# Predictions of a model fitted to DFT for possibly hypothetical materials (not simulated directly)

Calculations on the (121) surface of Fe2MgO4 [#74] with ML-r2SCAN+U yield an ionization potential of 5.68 eV.